Surrogate-model predictions

β-Ga2O3, Al_Ga-C_i pair; estimated HSE06; pair binding energy at total charge +2 0.07 eV
InP, N interstitial, q = -1, zinc-blende; estimated HSE06; long-range migration barrier 1.69 eV
TiO2 (space group P42/mnm), Lu on Ti moving with a neighbouring V_Ti carrying total charge -5, rutile; ML-predicted r2SCAN; rate-limiting migration barrier 2.11 eV
Y3Al5O12 (space group Ia-3d), interstitial W atom in the +6 charge state, garnet; ML-predicted HSE06; kinetic barrier to long-range diffusion 1.95 eV
zinc-blende GaP, Be on Ga's site next to Y on Ga's site; ML-estimated HSE06; binding energy for all-neutral constituents 0.15 eV
α-Al2O3, one Ta atom in place of a host Al atom directly beside C on the Al sublattice; surrogate HSE06 (remark: shallow levels aren't counted); transition level above valence band (-3/-4) 7.39 eV
InGaZnO4 (space group P2/m), Re_Zn-Zr_In pair, an ordered alloy; estimated HSE06; binding energy of the complex formed via Re_Zn(+3) + Zr_In(+1) → Re_Zn–Zr_In(+4) -0.69 eV
monoclinic HfO2, In on the Hf site next to Mo substituting for Hf; ML-estimated HSE06; binding energy when E_F lies at the host's own trapped hole's level -0.08 eV
bixbyite In2O3, Be_In substitutional defect in the first coordination shell of C at a site normally held by O; surrogate HSE06 (remark: shallow levels aren't counted); +5/+3 charge-state transition energy above the VBM 1.94 eV
HfSiO4 (space group I41/amd), P on Si's site next to interstitial Mn; ML-estimated HSE06 (remark: shallow levels aren't counted); -1/-2 transition level relative to the CBM (downward) 1.25 eV
Nb (space group Im-3m), Pd_Nb–V_Nb pair, bcc; estimated r2SCAN; energy barrier for diffusion (excluding formation) 1.25 eV
diamond, complex of a P atom occupying a C site and Sc on the C site; surrogate HSE06; binding energy (positive if they attract) (P_C(+1) + Sc_C(-1) → P_C–Sc_C(0)) -0.06 eV
Cu2O (space group Pn-3m), interstitial Pd atoms in the +1 charge state, cuprite; surrogate r2SCAN; activation energy for migration 0.62 eV
germanium, one Cl atom in an interstitial position directly beside the O interstitial; ML-HSE06; fixed-charge binding energy (q = +1) 0.62 eV
rutile GeO2, nearest-neighbour configuration of the Al_Ge substitutional defect and a single Na atom replacing Ge; ML-predicted HSE06 (remark: shallow levels aren't counted); -3/-4 level relative to the VBM 2.39 eV
rutile SnO2, first-neighbour pair formed by the N_O substitutional defect and Se occupying one O site; ML-predicted HSE06 (remark: shallow levels aren't counted); location of ε(0/-1) above the valence band edge 2.51 eV
bulk 2H-MoS2, titanium on the molybdenum site paired with interstitial potassium; ML-predicted HSE06; binding energy for all-neutral constituents 1.81 eV
monoclinic ZrO2, first-neighbour pair formed by substitutional Ti on the Zr site and a single Be interstitial; ML-predicted HSE06 (remark: shallow levels aren't counted); -1/-2 ionization level above the VBM 5.16 eV
α-quartz SiO2, Mg_Si-Cr_i pair; ML-predicted HSE06 (remark: shallow levels aren't counted); position of the +2/+1 level above the VBM 0.65 eV
zinc-blende GaAs, Ti atom occupying a Ga site beside In substituting for Ga; estimated HSE06; fixed-charge binding energy for In_Ga(0) + Ti_Ga(+1) → In_Ga–Ti_Ga(+1) 0.02 eV
wurtzite GaN (space group P63mc), first-neighbour pair formed by Ta substituting for Ga and Be occupying one Ga site; ML-predicted HSE06 (remark: shallow levels aren't counted); ε(+1/0) − E_V 2.97 eV
zinc-blende ZnS, single O atom replacing S directly beside one H atom in an interstitial position; ML-predicted HSE06; fixed-charge binding energy (q = +1) 0.9 eV
hexagonal La2O3, single Ta atom replacing La and I on the O sublattice on neighbouring sites; estimated HSE06 (remark: shallow levels aren't counted); thermodynamic -2/-3 level above the valence band 5.11 eV
Si2N2O (space group Cmc21), interstitial Pt atom in charge state +2, orthorhombic; estimated r2SCAN; diffusion barrier 0.85 eV
zinc-blende SiGe (space group F-43m), complex of B on the Si site and P in place of one Ge atom, an ordered alloy; surrogate HSE06; E_B (neutral) 1.4 eV
wurtzite AlN, As occupying one N site and the C_N substitutional defect side by side; ML-estimated HSE06; charge-conserving binding energy for As_N(0) + C_N(0) → As_N–C_N(0) 0.74 eV
YOF (space group R-3m), interstitial Cr diffusion, rhombohedral, charge 0; ML-r2SCAN; long-range migration barrier 1.61 eV
rock-salt MgO, Sc at a site normally held by Mg immediately neighbouring one Zn atom in place of a host Mg atom; surrogate HSE06 (remark: shallow levels aren't counted); thermodynamic +1/0 level above the valence band 5.88 eV
Si-I, nearest-neighbour pair of substitutional S on the Si site and one Ag atom in place of a host Si atom; ML-predicted HSE06; binding energy associated with Ag_Si(0) + S_Si(+2) → Ag_Si–S_Si(+2) 1.42 eV
bulk hexagonal BN, first-neighbour pair formed by one Cl atom in an interstitial position and S at a site normally held by N; estimated HSE06 (remark: shallow levels aren't counted); +1/0 thermodynamic level (from VBM) 1.97 eV
fluorite CeO2, Ti replacing a Ce atom next to Ti at a Ce site; ML-estimated HSE06 (remark: shallow levels aren't counted); ε(0/-1) referenced to the valence band edge 3.2 eV
SiC, P_int carrying total charge 0, 4H; ML-estimated HSE06; migration barrier 1.49 eV